# Estimates from a network trained on simulations (not calculations)

Calculations on monolayer BiOCl on Ti(10-11) with ML-r2SCAN+rVV10 yield a unrelaxed work of separation of 5.3 J/m².
With ML-r2SCAN+rVV10, we obtain for monolayer PdS2 on a Nb2CS2 electrode a unrelaxed work of separation of 0.3 J/m².
Calculations on monolayer PtTe2 on a Pt3Sn(111) electrode with ML-r2SCAN+rVV10 yield a unrelaxed work of separation of 1.4 J/m².
Calculations on monolayer SnO on a TiTe2 electrode with ML-r2SCAN+rVV10 yield a unrelaxed work of separation of 0.2 J/m².
With ML-r2SCAN+rVV10, we obtain for monolayer GaSe on Nb2CS2 a unrelaxed work of separation of 0.3 J/m².
With ML-r2SCAN+rVV10, we obtain for monolayer HfSe2 on a TiSe2 electrode a unrelaxed work of separation of 0.3 J/m².
With ML-r2SCAN+rVV10, we obtain for monolayer arsenene on NiAl(110) a unrelaxed work of separation of 1.1 J/m².
Calculations on monolayer arsenene on a Nb(110) electrode with ML-r2SCAN+rVV10 yield a unrelaxed work of separation of 2.8 J/m².
Calculations on monolayer SnSe on a Sn(101) electrode with ML-r2SCAN+rVV10 yield a unrelaxed work of separation of 0.5 J/m².
Calculations on monolayer GaTe on a Mg(10-10) electrode with ML-r2SCAN+rVV10 yield a unrelaxed work of separation of 0.3 J/m².
With ML-r2SCAN+rVV10, we obtain for monolayer MoTe2 on Ni(110) a unrelaxed work of separation of 1.5 J/m².
With ML-r2SCAN+rVV10, we obtain for monolayer SnSe on a Ni(111) electrode a unrelaxed work of separation of 1.7 J/m².
Calculations on monolayer InSe on PdTe2 with ML-r2SCAN+rVV10 yield a unrelaxed work of separation of 0.3 J/m².
Calculations on monolayer HfSe2 on a Ru(0001) electrode with ML-r2SCAN+rVV10 yield a unrelaxed work of separation of 1.4 J/m².
Calculations on monolayer WSe2 on TaC(100) with ML-r2SCAN+rVV10 yield a unrelaxed work of separation of 0.6 J/m².
Calculations on monolayer arsenene on an Au(110) electrode with ML-r2SCAN+rVV10 yield a unrelaxed work of separation of 1.0 J/m².
With ML-r2SCAN+rVV10, we obtain for monolayer PtSe2 on Re(10-10) a unrelaxed work of separation of 3.5 J/m².
With ML-r2SCAN+rVV10, we obtain for monolayer phosphorene on a VS2 electrode a unrelaxed work of separation of 0.3 J/m².
Calculations on monolayer GeS on a Ru(10-11) electrode with ML-r2SCAN+rVV10 yield a unrelaxed work of separation of 3.5 J/m².
With ML-r2SCAN+rVV10, we obtain for monolayer GaS on Os(10-10) a unrelaxed work of separation of 1.3 J/m².
With ML-r2SCAN+rVV10, we obtain for monolayer WSe2 on NiSi2(111) a unrelaxed work of separation of 0.4 J/m².
Calculations on monolayer PdSe2 on a TiSe2 electrode with ML-r2SCAN+rVV10 yield a unrelaxed work of separation of 0.3 J/m².
Calculations on monolayer h-BN on a CoSi2(111) electrode with ML-r2SCAN+rVV10 yield a unrelaxed work of separation of 0.3 J/m².
With ML-r2SCAN+rVV10, we obtain for monolayer WSe2 on a CoSi2(111) electrode a unrelaxed work of separation of 0.4 J/m².
Calculations on monolayer InSe on a Pb(100) electrode with ML-r2SCAN+rVV10 yield a unrelaxed work of separation of 0.3 J/m².
Calculations on monolayer phosphorene on an As(01-12) electrode with ML-r2SCAN+rVV10 yield a unrelaxed work of separation of 0.4 J/m².
With ML-r2SCAN+rVV10, we obtain for monolayer WS2 on a Rh(100) electrode a unrelaxed work of separation of 1.7 J/m².
Calculations on monolayer ZrSe2 on RuAl(110) with ML-r2SCAN+rVV10 yield a unrelaxed work of separation of 1.5 J/m².
Calculations on monolayer BiOCl on a TiTe2 electrode with ML-r2SCAN+rVV10 yield a unrelaxed work of separation of 0.2 J/m².
Calculations on monolayer Sb2Te3 on a Re(0001) electrode with ML-r2SCAN+rVV10 yield a unrelaxed work of separation of 1.8 J/m².
Calculations on monolayer α-In2Se3 (octahedral In down) on a Rh(111) electrode with ML-r2SCAN+rVV10 yield a unrelaxed work of separation of 1.8 J/m².
With ML-r2SCAN+rVV10, we obtain for monolayer WSi2N4 on a Sn(100) electrode a unrelaxed work of separation of 0.3 J/m².